# Predictions of a model fitted to DFT (not first-principles results)

When K2O3Os (P63/m) is calculated with ML-r2SCAN, the electronic contribution to the dielectric constant is 2.94.

We ran ML-r2SCAN with HSE06 band edges on the Si(100)/Pt3Sn interface, with segregated Ti (remark: this method failed a lab check) and found that its n-type SBH is 0.61 eV.

When La2NiSb2 (P63/mmc) is calculated with ML-r2SCAN, the resistivity ρ at 300 K is 82 μΩ cm.

When a Mg3Sb2(0001) [P-3m1]/ZnAs2(010) [P21/c] junction is calculated with ML-r2SCAN+rVV10 (remark: this method failed a lab check), the W_sep is 0.69 J/m².

When amorphous 69.9ZnO·22.6WO3·7.5Al2O3 is calculated with ML-r2SCAN (remark: a learned potential made the glass), the static relative permittivity ε_r is 12.4.

We ran ML-r2SCAN+rVV10 on C3GaY2 (P-1) and found that its ΔE_f is -0.50 eV/atom.

When the (103) surface of AgCuSiTe4Zn (I-4) is calculated with ML-r2SCAN+rVV10, the surface energy σ is 0.51 J/m².

When SO3 (sulfur(VI) oxide) (Im-3) is calculated with ML-r2SCAN, the hole mass is 6.4 m₀.

We ran ML-r2SCAN+rVV10 on a-Ni81Si15N4 (3.176 g/cc) (remark: a learned potential made the glass) and found that its formation energy relative to the pure elements is 0.16 eV/atom.

When amorphous Mo83H17 at 2.319 g/cm³ is calculated with ML-r2SCAN+rVV10 (remark: a learned potential made the glass), the formation energy relative to the pure elements is 0.38 eV/atom.

We ran ML-r2SCAN+rVV10 on a-Ga40Ge15S45 (remark: a learned potential made the glass) and found that its tensile modulus is 60 GPa.

We ran ML-r2SCAN on CsLa3O6 (P63) and found that its hole mass is 5.0 m₀.

We ran ML-r2SCAN+rVV10 with HSE06 band edges on Fe(110)/ZnTiO3(10−14) and found that its n-type SBH is 1.26 eV.

We ran an ML model of the study of a defect (r2SCAN+rVV10, against HSE06's band edges) on a substitutional lithium impurity at the magnesium site (LiMg) in I8Mg3Ru (P2/m) (remark: further charges may be stable) and found that its defect formation energy at mid-gap under the most favorable growth conditions is -0.56 eV.

When Bi2CaY (Cmcm) is calculated with ML-r2SCAN, the ΔE_f is -0.96 eV/atom.

We ran ML-r2SCAN on Ca5ClCs2F11 (Cmmm) and found that its m_e* is 0.59 m₀.

We ran ML-r2SCAN on BaMg2O8V2 (I41/acd) and found that its static dielectric constant ε_0 is 11.0.

When SiO2 covered by crystalline BaC is calculated with ML-r2SCAN (remark: a learned potential made the glass; this method failed a lab check), the metal gate effective work function is 2.86 eV.

When a substitutional barium impurity at the rubidium site (BaRb) in Pd3Rb2Se4 (Fddd) is calculated with ML-DD-RSH-CAM (remark: further charges may be stable), the (+/0) charge transition level above the VBM is 1.77 eV.

We ran ML-r2SCAN+rVV10 on Pm-3m RuAl(100) on P213 RuSi(100) (remark: this method failed a lab check) and found that its W_sep is 5.76 J/m².

We ran ML-r2SCAN on Ba9Sc18Ge3N5 (P-3m1) and found that its modulus of rigidity (G) is 18.7 GPa.

We ran ML-r2SCAN on Au2Ti3 (I4/mmm) and found that its resistivity ρ at 300 K is 36.7 μΩ cm.

When ZrRh3 on InP(001) is calculated with ML-r2SCAN, the interface energy per unit area is -0.33 J/m².

We ran ML-r2SCAN on Ca solute in Ni at 400 K and found that its Gibbs energy of GB segregation is -1.65 eV.

We ran ML-r2SCAN+rVV10 with HSE06 band edges on Pm-3n Mo3Ga(100) on Fm-3m BaS(100) (remark: this method failed a lab check) and found that its n-type SBH is 0.35 eV.

When LaPd3(100) [Pm-3m] deposited on CaO(100) [Fm-3m], lattice match 2 is calculated with ML-r2SCAN+rVV10 with HSE06 band edges (remark: this method failed a lab check), the n-type SBH is 2.57 eV.

We ran ML-r2SCAN+U on Fe2Ga2InLiO8 (P2) and found that its m_e* is 12.2 m₀.

When Pb(111) on Na2O(110) (antifluorite structure) is calculated with ML-r2SCAN+rVV10 with HSE06 band edges, the n-type SBH is 0.75 eV.

We ran ML-r2SCAN+rVV10 on a HfSi(210) [Pnma]/ZnGa2S4(100) [I-4] junction (remark: this method failed a lab check) and found that its W_sep is 1.04 J/m².

When the ML WSe2/Lu0.6Ta0.4O1.9 interface is calculated with ML-r2SCAN with hybrid band edges (remark: a learned potential made the glass; this method failed a lab check), the conduction band offset (insulator relative to the semiconductor) is 1.58 eV.

We ran ML-r2SCAN on Ca2PtSn4Zn3 (P-4m2) and found that its plasma energy ħω_p is 4.93 eV.

We ran ML-r2SCAN and r2SCAN+rVV10 on Cl2KRb (Cmcm) and found that its electronic contribution to the dielectric constant is 2.27.